NaSn2BiI10 (C2/m) / ML-r2SCAN+rVV10 / estimated band gap 0.94 eV